Surrogate-model predictions

Calculations on potassium on the gallium site paired with a tin atom occupying a gallium site in wurtzite GaN with ML-estimated HSE06 (remark: shallow levels aren't counted) yield a transition level above valence band (0/-1) of 1.02 eV.

With ML-predicted HSE06, we obtain for substitutional Si on the Al site adjacent to Cr at an interstitial site in wurtzite AlN (P63mc) (remark: shallow levels aren't counted) a ε(+4/+3) − E_V of 0.08 eV.

Calculations on Au atom at an interstitial site, q = -1 in SiC (F-43m) (3C) with ML-predicted r2SCAN yield a migration energy of 1.76 eV.

Calculations on a vacant hafnium site beside aluminum substituting for hafnium in ferroelectric orthorhombic HfO2 with surrogate HSE06 yield a binding energy of the 0 complex of 1.16 eV.

Calculations on the Al_Ga-P_Ga pair in monoclinic Ga2O3 with ML-predicted HSE06 (remark: shallow levels aren't counted) yield a thermodynamic +2/0 level above the valence band of 3.69 eV.

Calculations on the Ga_Al-Cr_i pair in theta-Al2O3 with ML-predicted HSE06 (remark: shallow levels aren't counted) yield a 0/-1 level relative to the VBM of 6.17 eV.

Calculations on the Ag_Si-P_Si pair in diamond cubic Si (Fd-3m) with estimated HSE06 (remark: shallow levels aren't counted) yield a transition level above valence band (+1/0) of 0.31 eV.

With surrogate HSE06, we obtain for substitutional silicon on the boron sublattice next to a nickel interstitial in h-BN (P63/mmc) an association energy for Si_B(+1) + Ni_i(0) → Si_B–Ni_i(+1) of 0.79 eV.

With surrogate HSE06, we obtain for Mn on Zr's site next to interstitial K in monoclinic ZrO2 (P21/c) (remark: shallow levels aren't counted) a 0/-1 level relative to the VBM of 2.63 eV.

With ML-predicted HSE06, we obtain for C substituting for P paired with an extra, interstitial F atom in zinc-blende GaP (remark: shallow levels aren't counted) a ε(0/-2) above the valence band maximum of 1.11 eV.

Calculations on substitutional Si on the In site adjacent to a single Co interstitial in zinc-blende InP (F-43m) with estimated HSE06 yield a neutral complex dissociation energy of -0.29 eV.

With ML-predicted HSE06, we obtain for Mo interstitial in charge state +3 in rutile TiO2 a migration barrier of 1.89 eV.

Calculations on As on In's site next to interstitial K in bixbyite In2O3 (Ia-3) with ML-predicted HSE06 yield a pair binding energy (As_In(0) + K_i(+1) → As_In–K_i(+1)) of 0.43 eV.

With estimated HSE06, we obtain for vacancy-mediated P_O (V_O partner) in charge state -1 in hafnon, HfSiO4 a long-range migration barrier of 4.05 eV.

Calculations on Ru-site K with an adjacent Ru vacancy in Ru (P63/mmc) (hcp) with estimated r2SCAN yield a migration enthalpy of 2.56 eV.

With estimated HSE06, we obtain for substitutional Al on the Zn site and Si at a site normally held by O side by side in wurtzite ZnO (P63mc) a binding energy for E_F pinned at mid-gap of -0.08 eV.